compound; symmetry; system; method; remark; result
LiZn₁₀Cu₃SiRh; I4₁/a; -; ML-DFT-r2SCAN; -; shear modulus 46.2 GPa
amorphous Al27Sn46Ba27; -; -; ML-r²SCAN+rVV10; a learned potential made the glass; Young's modulus 41.1 GPa
a-Al₂Mg₂O₅/AlGaAs₂ insulator-semiconductor interface; -; -; ML-r²SCAN with hybrid band edges; "a learned potential made the glass; this method failed a lab check"; CBO (Al₂Mg₂O₅ relative to AlGaAs₂) 1.16 eV
Cs2Na2GeO4; P-1; -; ML-DFT-r2SCAN; -; bulk elastic modulus 39.6 GPa
Al₃Sn₃Ti₂; I4/m; -; ML-DFT-r2SCAN; -; heat of formation -0.17 eV/atom
monoclinic lithium boron nitride; -; substitutional C on the N site (CN); ML-DFT-HSE06; further charges may be stable; charge-state transition level (0/-) referenced to the VBM 1.71 eV
Ga3Al on amorphous SiO2; -; -; ML-DFT-r2SCAN; a learned potential made the glass; unrelaxed work of separation 0.35 J/m²
melt-quenched amorphous Si₀.₆₂Al₀.₃Sc₀.₀₈OxNy (N/(N+O) = 0.18); -; -; ML-DFT-r2SCAN; a learned potential made the glass; predicted gap with tail states 3.45 eV
rhombohedral RbLuO₂(10-11)/HfO₂(001) [Pbca] heterojunction; -; -; ML-r²SCAN+rVV10 with HSE06 band edges; -; hole barrier from RbLuO₂ into HfO₂ 1.41 eV
Cu₃Pt₄Co; P4/mmm; -; ML-DFT-r2SCAN; -; bulk elastic modulus 219 GPa
melt-quenched amorphous Hf₀.₅₈Nb₀.₃₃Ge₀.₀₉O₂.₁₆₅; -; -; ML-DFT-r2SCAN; a learned potential made the glass; ε(0) 18.6
PtAl₂S₄; Fd-3m; Pt and Al on each other's sites, charge: 0; ML-DFT-r2SCAN; -; antisite pair formation energy (nearby sites) 1.28 eV